According to ML-r2SCAN+rVV10, 2L-Bi$_3$Te$_4$ (remark: this method failed a lab check) has a work of separation of 0.332 J/m².
According to ML-r2SCAN+rVV10, bilayer 1T′-CrSe2 (remark: this method failed a lab check) has a work of separation of 0.441 J/m².
According to ML-r2SCAN+rVV10, 2L-PbBi$_2$Te$_2$Pd$_2$ (remark: this method failed a lab check) has a work of separation of 0.525 J/m².
According to ML-r2SCAN+rVV10, 2L-NbV$_2$Se$_2$ (remark: this method failed a lab check) has a work of separation of 0.413 J/m².
According to ML-r2SCAN+rVV10, 2L-YSe$_3$ (remark: this method failed a lab check) has a work of separation of 0.372 J/m².
At the ML-r2SCAN+rVV10 level, 2L-TiTeS (remark: this method failed a lab check) shows a work of separation of 0.319 J/m².
According to ML-r2SCAN+rVV10, 2L-Pt$_2$SbTe$_2$ (remark: this method failed a lab check) has a work of separation of 0.559 J/m².
At the ML-r2SCAN+rVV10 level, bilayer Sb2Se2Te (remark: this method failed a lab check) shows a work of separation of 0.310 J/m².
At the ML-r2SCAN+rVV10 level, 2L-Hg(OH)$_2$ (remark: this method failed a lab check) shows a work of separation of 0.545 J/m².
At the ML-r2SCAN+rVV10 level, 2L-As$_2$O$_3$ (remark: this method failed a lab check) shows a work of separation of 0.285 J/m².
At the ML-r2SCAN+rVV10 level, 2L-InOI (remark: this method failed a lab check) shows a work of separation of 0.227 J/m².
According to ML-r2SCAN+rVV10, 2L-Al$_2$S$_3$ (remark: this method failed a lab check) has a work of separation of 0.322 J/m².
At the ML-r2SCAN+rVV10 level, 2L-Hf$_5$P$_2$S$_4$ (remark: this method failed a lab check) shows a work of separation of 0.386 J/m².
At the ML-r2SCAN+rVV10 level, 2L-Pt$_2$TlS$_3$ (remark: this method failed a lab check) shows a work of separation of 0.486 J/m².
According to ML-r2SCAN+rVV10, 2L-RhSe (remark: this method failed a lab check) has a work of separation of 0.541 J/m².
According to ML-r2SCAN+rVV10, bilayer SnI2 (remark: this method failed a lab check) has a work of separation of 0.186 J/m².
At the ML-r2SCAN+rVV10 level, 2L-LuSe$_3$ (remark: this method failed a lab check) shows a work of separation of 0.385 J/m².
At the ML-r2SCAN+rVV10 level, 2L-SrNS$_3$ (remark: this method failed a lab check) shows a work of separation of 0.248 J/m².
According to ML-r2SCAN+rVV10, 2L-Zn$_2$In$_2$Se$_5$ (remark: this method failed a lab check) has a work of separation of 0.379 J/m².
According to ML-r2SCAN+rVV10, 2L-CdI$_2$O$_6$ (remark: this method failed a lab check) has a work of separation of 0.789 J/m².
According to ML-r2SCAN+rVV10, 2L-TaSe$_4$Br (remark: this method failed a lab check) has a work of separation of 0.275 J/m².
According to ML-r2SCAN+rVV10, 2L-Ti$_2$PTe$_2$ (remark: this method failed a lab check) has a work of separation of 0.371 J/m².
According to ML-r2SCAN+rVV10, 2L-HfNCl (remark: this method failed a lab check) has a work of separation of 0.251 J/m².
According to ML-r2SCAN+rVV10, 2L-SnSb$_2$Te$_4$ (remark: this method failed a lab check) has a work of separation of 0.326 J/m².